HgMgTe$_{4}$Zn$_{2}$ (102) surface (I-42m) | ML-r²SCAN | ionization potential: 5.54 eV